Estimates for ideal, clean interfaces

When FeAl₃Si₂(001) [Pbcn] deposited on NiAl(110) [Pm-3m] is calculated with estimated r²SCAN+rVV10, the work of separation is 2.67 J/m². We ran estimated r²SCAN+rVV10 on TiC(100) [Fm-3m] deposited on In(001) [I4/mmm] and found that its work of separation is 1.2 J/m². When Ba₂SnO₄(001) [I4/mmm] deposited on MgSiAs₂(101) [I-42d] is calculated with estimated r²SCAN+rVV10, the work of separation is 0.84 J/m². We ran estimated r²SCAN+rVV10 on P63/mmc C(0001) on P42/nmc HfO2(001) (remark: this method failed a lab check: work of separation) and found that its work of separation is 0.35 J/m². We ran estimated r²SCAN+rVV10 on Pd(111) [Fm-3m] deposited on In₆WO₁₂(0001) [R-3] (remark: this method failed a lab check: work of separation) and found that its work of separation is 1.26 J/m². We ran estimated r²SCAN+rVV10 on K(110) on Y-ended YB2(11−21) (aluminium diboride structure) (remark: this method has passed no lab check, and failed one on pairs that react) and found that its work of separation is 0.58 J/m². When MnTe(10-10) [P6₃/mmc] deposited on Y₂Ge₂O₇(100) [P4₃2₁2] is calculated with estimated r²SCAN+rVV10, the work of separation is 1.1 J/m². We ran estimated r²SCAN+rVV10 on AlP(110) [F-43m] deposited on Sb₂S₃(101) [Pnma] and found that its work of separation is 0.94 J/m². When Li(110) [Im-3m] deposited on SrZrO₃(001) [Pnma] is calculated with estimated r²SCAN+rVV10 (remark: this method failed a lab check: work of separation), the work of separation is 1.17 J/m². When P63/mmc Co(10-10) on P63/mmc Zr3Al3C5(0001) is calculated with estimated r²SCAN+rVV10, the work of separation is 3.29 J/m². When Ni₃Sn₄(100) [C2/m] deposited on Ba₂TiSi₂O₈(110) [P4bm] is calculated with estimated r²SCAN+rVV10 (remark: this method failed a lab check: work of separation), the work of separation is 1.25 J/m². When Cu₂O(111) [Pn-3m] deposited on NiCl₂(0001) [R-3m] is calculated with estimated r²SCAN+rVV10, the work of separation is 0.31 J/m². When Sr₂NBr(10-14) [R-3m] deposited on CsPbF₃(110) [Pm-3m] is calculated with estimated r²SCAN+rVV10, the work of separation is 0.71 J/m². We ran estimated r²SCAN+rVV10 on Fd-3m La2Hf2O7(110) on Fm-3m Mg2Si(110) and found that its work of separation is 0.84 J/m². We ran estimated r²SCAN+rVV10 on Co₂Si(001) [Pnma] deposited on MgPd(100) [Pm-3m] and found that its work of separation is 3.13 J/m². When Hf₂Si(001) [I4/mcm] deposited on PbS(100) [Fm-3m] is calculated with estimated r²SCAN+rVV10 (remark: this method failed a lab check: work of separation), the work of separation is 2.93 J/m². We ran estimated r²SCAN+rVV10 on Pd₃Sn(100) [Pm-3m] deposited on MnPt(101) [P4/mmm] and found that its work of separation is 3.5 J/m². When PtS(110) [P4₂/mmc] deposited on ZnFe₂O₄(111) [Fd-3m] is calculated with estimated r²SCAN+rVV10, the work of separation is 1.4 J/m². When SrRuO₃(010) [Pnma] deposited on Si(100) [Fd-3m] is calculated with estimated r²SCAN+rVV10 (remark: this method failed a lab check: work of separation), the work of separation is 3.2 J/m². We ran estimated r²SCAN+rVV10 on Fm-3m CsF(110) on P4mm BaTiO3(100) and found that its work of separation is 0.88 J/m². We ran estimated r²SCAN+rVV10 on CuI(110) [F-43m] deposited on SrS₂(001) [I4/mcm] and found that its work of separation is 0.62 J/m². We ran estimated r²SCAN+rVV10 on Au₂O₃(010) [Fdd2] deposited on PbSe(110) [Fm-3m] and found that its work of separation is 1.42 J/m². We ran estimated r²SCAN+rVV10 on WO₃(001) [P4/nmm] deposited on Ba₂OTe(001) [P4/nmm] and found that its work of separation is 0.39 J/m². When LaNi₂(100) [Fd-3m] deposited on Nb₃Au(100) [Pm-3n] is calculated with estimated r²SCAN+rVV10, the work of separation is 3.89 J/m².